{"compound": "PdCu in contact with CdS(10-10)", "method": "ML-DFT-r2SCAN", "interface energy [J/m^2]": 0.75}
{"compound": "Au2Al2Se3S", "space_group": "C2", "method": "ML-DFT-HSE06", "predicted energy gap [eV]": 2.55}
{"compound": "amorphous Ta–La–O (27.1 at.% Ta, 2 at.% La and 70.8 at.% O)", "method": "ML-DFT-r2SCAN", "remark": "a learned potential made the glass", "ε(0)": 19.4}
{"compound": "Ho7PoI12", "space_group": "R-3", "method": "ML-DFT-HSE06", "remark": "4f levels left out", "predicted energy gap [eV]": 0.29}
{"compound": "Ge7H7N3O2", "space_group": "Pc", "method": "ML-r2SCAN+rVV10", "average electron effective mass [m_0]": 0.91}
{"compound": "4H-SiC/amorphous Zr0.9Ti0.1O2 interface", "method": "ML-r2SCAN with hybrid band edges", "remark": "a learned potential made the glass; this method failed a lab check", "electron injection barrier [eV]": 0.15}
{"compound": "monoclinic MgScGaO4", "space_group": "P2/m, no. 10", "method": "ML-DFT-HSE06", "predicted energy gap [eV]": 5.03}
{"compound": "junction between GaAsSb (Sb content 62.5%) and Al0.9375Ga0.0625As0.3125Sb0.6875, pseudomorphic on In0.0625Al0.9375As0.875Sb0.125(001)", "method": "ML-HSE06 + SOC", "remark": "this method failed a lab check", "band offset CBM(Al0.9375Ga0.0625As0.3125Sb0.6875) − CBM(GaAs0.375Sb0.625) [eV]": -0.01}
{"compound": "BiCd2O2(AsO4)", "space_group": "Cmc21", "method": "ML-DFT-r2SCAN", "average electron effective mass [m_0]": 0.76}
{"compound": "Cr(110)/Ti-terminated PbTiO3(100) interface", "method": "ML-r2SCAN+rVV10", "remark": "this method failed a lab check", "separation work [J/m^2]": 2.07}
{"compound": "Ba2TiSi2O8", "space_group": "P4bm", "system": "Mg on Ti's site", "method": "ML-r2SCAN with HSE06 band edges", "remark": "further charges may be stable", "(0/1-) acceptor level above the valence band [eV]": 2.01}
{"compound": "Na(110)/KBr(001) interface", "method": "ML-r2SCAN+rVV10", "remark": "this method failed a lab check", "separation work [J/m^2]": 0.19}
{"compound": "Ge(110) with a CaSe(100) overlayer", "method": "ML-r2SCAN+rVV10", "remark": "this method failed a lab check", "ideal work of separation (W_sep) [J/m^2]": 0.46}
{"compound": "NiSb2(010)/CdTe(100) contact", "method": "ML-r2SCAN+rVV10 with HSE06 band edges", "remark": "this method failed a lab check", "n-type barrier height [eV]": 0.60}
{"compound": "amorphous Li–Si–O (25.3 at.% Li, 20.7 at.% Si and 54 at.% O)", "method": "ML-r2SCAN with HSE06's shift", "remark": "a learned potential made the glass; this method failed a lab check", "predicted E_Tauc [eV]": 6.35}
{"compound": "Nb2FeRuAs2", "space_group": "Pm", "system": "(001) surface", "method": "ML-DFT-r2SCAN", "OH adsorption energy using the regularized-restored SCAN (r²SCAN) functional [eV]": -1.62}